At the ML-r2SCAN on a learned potential's paths level, vacancy-mediated Y self-diffusion in yttrium orthoniobate (YNbO4) (P2/c) (ion charge: 3, path: the easiest) shows a migration barrier of 2.62 eV.
At the ML-r2SCAN with HSE06 band edges level, SiGe(110) with a Sc2Sb overlayer (remark: this method failed a lab check) shows an electron barrier of 0.52 eV.
At the ML-r2SCAN with HSE06 band edges level, a Nb substitutional on Mo (Nb_Mo) in Al2MoO6 (P42/mnm) (in the growth that favours it most) (remark: further charges may be stable) shows a formation energy with Fermi level in mid gap of 1.59 eV.
At the ML-HSE06 + spin-orbit coupling level, the In0.8125Al0.1875As0.5625P0.4375/In0.9375Ga0.0625P heterojunction on a (110) GaSb substrate (remark: this method failed a lab check) shows an electron barrier from the first layer into the second of -0.03 eV.
At the ML-r2SCAN level, Ba2ThTiO6 (R-3) shows a formation energy of -3.53 eV/atom.
According to ML-r2SCAN, a neutral O vacancy in CuPdO2 (Pmmm) (O-rich) has a formation energy of 2.72 eV.
According to ML-r2SCAN+rVV10, a-Ta0.67Ge0.24Si0.09O2.335 (remark: a learned potential made the glass) has a formation energy of -2.73 eV/atom.
According to ML-r2SCAN, ordered Mg0.75Zn0.25O (P-6m2) has a hole mass of 2.23 m_e.
According to ML-r2SCAN+U, the (010) surface of CoTaO4 (C2/m) (from the bulk band edges) has an ionization energy of 6.84 eV.
At the ML-DD-RSH-CAM level, a Ni substitutional on Mn (Ni_Mn) in SrMnO2(SeO3)F (Pbca) (remark: further charges may be stable) shows a transition level above valence band (+1/0) of 1.86 eV.
According to ML-r2SCAN with HSE06's shift, a-Ta0.72Ge0.18Ti0.05Pb0.05O2.31 (remark: a learned potential made the glass; this method failed a lab check) has an estimated Tauc gap of 4.62 eV.
At the ML-r2SCAN+rVV10 level, Fe4Tl5 (Pbcm) shows a shear modulus of 18.3 GPa.
According to ML-r2SCAN, MgVB (P42/mnm) has an estimated band gap of 0.00 eV.
At the ML-r2SCAN with HSE06 band edges level, a Li substitutional on Zn (Li_Zn) in ordered Mg0.5Zn0.5O (R-3m) (in the growth that favours it most) (remark: further charges may be stable) shows a formation energy with Fermi level in mid gap of -0.51 eV.
According to ML-r2SCAN+rVV10, TlCuZrS3 (P21/c) has a mean electron effective mass of 0.84 m_e.
According to ML-r2SCAN, Ba6Bi2Al12O27 (R3) has a bulk modulus of 81 GPa.